Estimated by a model fitted to DFT

estimated r²SCAN+rVV10 gives Cu2WS4(001) [I-42m]/LiF(100) [Fm-3m] an interface separation energy of 0.2 J m⁻².
estimated r²SCAN+rVV10 gives SrMg(100) [Pm-3m]/AuZn(100) [Pm-3m] an interface separation energy of 2.63 J m⁻².
estimated r²SCAN+rVV10 gives V3S(100) [I-42m]/InSb(100) [F-43m] (remark: this method failed a lab check: work of separation) an interface separation energy of 2.28 J m⁻².
estimated r²SCAN+rVV10 predicts that TiIr3(110) [Pm-3m]/Au(111) [Fm-3m] has an interface separation energy of 3.23 J m⁻².
estimated r²SCAN+rVV10 predicts that MgB4(100) [Pnma]/GeSe(100) [Pnma] has an interface separation energy of 0.56 J m⁻².
estimated r²SCAN+rVV10 gives PtSn2(110) [Fm-3m]/Na2PtO2(010) [Immm] (remark: this method failed a lab check: work of separation) an interface separation energy of 0.97 J m⁻².
estimated r²SCAN+rVV10 gives Ti2AlC(0001) [P6_3/mmc]/Zn2V2O7(111) [C2/m] (remark: this method failed a lab check: work of separation) an interface separation energy of 3.98 J m⁻².
estimated r²SCAN+rVV10 gives PaN(111) [Fm-3m]/Na2Te(111) [Fm-3m] (remark: this method failed a lab check: work of separation) an interface separation energy of 0.65 J m⁻².
estimated r²SCAN+rVV10 predicts that MoO2(100) [P2_1/c]/RuP2(001) [Pnnm] (remark: this method failed a lab check: work of separation) has an interface separation energy of 2.17 J m⁻².
estimated r²SCAN+rVV10 predicts that Pm-3m TbZn(100) on P63/mcm Nb5N6(10-10) has an interface separation energy of 4.16 J m⁻².
estimated r²SCAN+rVV10 gives HfGe2(001) [Cmcm]/YRh2(100) [Fd-3m] an interface separation energy of 3.29 J m⁻².
estimated r²SCAN+rVV10 gives PrCd(100) [Pm-3m]/TiO2(112) [I4_1/amd] (remark: this method failed a lab check: work of separation) an interface separation energy of 2.44 J m⁻².